Estimated by a model fitted to DFT

| Crystal | Functional | Remark | Work of interfacial separation [J m⁻²] |
|---|---|---|---|
| P63/mmc Hf3Al3C5(0001) on I-4 Ti3Ge(101) | surrogate r2SCAN+rVV10 | - | 2.81 |
| film of Co (111) (Fm-3m) on AgScSe2 (0001) (P-3m1) | surrogate r2SCAN+rVV10 | this method failed a lab check: work of separation | 1.26 |
| film of WC (10-10) (P-6m2) on ZrS3 (001) (P21/m) | surrogate r2SCAN+rVV10 | this method failed a lab check: work of separation | 0.41 |
| Fm-3m BaF2(110) on Fm-3m K2O(110) | surrogate r2SCAN+rVV10 | - | 1.09 |
| film of TiB (001) (Pnma) on Co2AlSi2 (11-20) (P-3m1) | surrogate r2SCAN+rVV10 | - | 3.61 |
| film of PbI2 (0001) (P63mc) on SnTe (111) (Fm-3m) | surrogate r2SCAN+rVV10 | - | 0.24 |
| film of MgB2 (0001) (P6/mmm) on ScSe (100) (Fm-3m) | surrogate r2SCAN+rVV10 | - | 3.07 |
| film of RuB2 (100) (Pmmn) on CrB4 (100) (Pnnm) | surrogate r2SCAN+rVV10 | - | 4.21 |
| film of Cu (100) (Fm-3m) on K2PdCl4 (201) (P4/mmm) | surrogate r2SCAN+rVV10 | this method failed a lab check: work of separation | 0.64 |
| P21212 Pd7Se4(110) on P63/mmc Hf(0001) | surrogate r2SCAN+rVV10 | - | 4.2 |
| film of Au (110) (Fm-3m) on BaS (100) (Fm-3m) | surrogate r2SCAN+rVV10 | this method failed a lab check: work of separation | 0.93 |
| film of CoGa3 (100) (P42/mnm) on TiAl (110) (P4/mmm) | surrogate r2SCAN+rVV10 | - | 3.18 |